Machine-learning estimates, not calculations

compound	method	remark	work of separation W$_{sep}$ [J/m2]
Ru$_2$B$_3$(10$\bar{1}$0)/V$_2$GaC(10$\bar{1}$0) interface	ML-predicted r2SCAN+rVV10	-	3.4
Fddd RuGa2(001) on P4/nmm LaCuOS(102)	ML-predicted r2SCAN+rVV10	-	1.2
P63/mmc Co(10-10) on P3221 SiO2(01-11)	ML-predicted r2SCAN+rVV10	this method failed a lab check: work of separation	1.8
Pnma HfSi(110) on Fm-3m Ca(100)	ML-predicted r2SCAN+rVV10	-	1.6
RbHoSe$_2$(11$\bar{2}$0)/Ac$_2$O$_3$(01$\bar{1}$1) interface	ML-predicted r2SCAN+rVV10	-	1.2
HfH$_2$(101)/TaS$_2$(0001) interface	ML-predicted r2SCAN+rVV10	-	2.4
hexagonal BN(0001)/TlI(001) interface	ML-predicted r2SCAN+rVV10	-	0.3
AlGaAs$_2$(001) [zincblende (100)]/CaSe(100) interface	ML-predicted r2SCAN+rVV10	-	0.7